Neural-network predictions for possibly hypothetical materials:

Se$_{4}$Rb$_{2}$BiV (space group #187) by ML-r2SCAN+rVV10 → m*$_{h}$,∥c 5.3 mₑ
K$_{17}$Sc$_{6}$Ga$_{3}$O$_{22}$ (space group #12) by ML-r2SCAN → m*$_{h}$,∥c 8.1 mₑ